NaCa2TcH6 [Fm-3m] / ML-r2SCAN / bulk modulus 58 GPa
TaTe4(100)/bcc W(110) interface / ML-r²SCAN+rVV10 (remark: this method failed a lab check) / separation work 2.01 J m⁻²
C7NBrF4(010) slab [Pna2_1, #33], from the bulk band edges / ML-HSE06 / VBM depth below vacuum 7.34 eV
Mg2SiGeO7 [C2] / ML-r²SCAN+U / bulk modulus 146 GPa
SrGdB5PbO12(111) slab [P23, #195] / ML-r2SCAN / VBM depth below vacuum 6.21 eV
Sr2La2Bi2P [P2221] / ML-r²SCAN+rVV10 / E_form -1.26 eV atom⁻¹
PbSnP4N8 [R3m], (0001) surface, from the bulk band edges / ML-HSE06 / VBM depth below vacuum 5.66 eV
PdAs2O4 [P4_2/mbc, #135] / ML-r²SCAN+U / predicted bandgap 1.37 eV
Ba6SrZrB6O18 [R-3, #148], Hf on the B site, in the growth that favours it most / ML-r²SCAN with HSE06 band edges (remark: further charges may be stable) / midgap formation energy 0.71 eV
PdSrSe [I4/mmm, #139], Sr interstitial migration, ion charge: 1, path: the easiest / ML-r²SCAN on a learned potential's paths / diffusion barrier 0.69 eV
BaCsAsS3(11-3) slab [C2/c, #15], from the bulk band edges / ML-r²SCAN+rVV10 / VBM depth below vacuum 4.59 eV
Pt3Pb [Pm-3m], neutral Pt vacancy, Pt-rich / ML-PBEsol / formation energy E_f 0.21 eV
NiBr2(0001)/CuInS2(101) interface / ML-r²SCAN+rVV10 (remark: this method failed a lab check) / separation work 0.19 J m⁻²
MnSbNbO6 [I-43m, #217] / ML-r²SCAN+U / predicted bandgap 1.98 eV
Si(111) covered by PdSn3 / ML-r²SCAN with HSE06 band edges (remark: this method failed a lab check) / Schottky barrier height for electrons 0.69 eV
junction between YGaO3 and CaSnO3, pseudomorphic on SrHfO3(001) / an ML model of a dielectric-dependent hybrid with spin–orbit coupling (remark: this method failed a lab check) / conduction band offset (CaSnO3 relative to YGaO3) -1.55 eV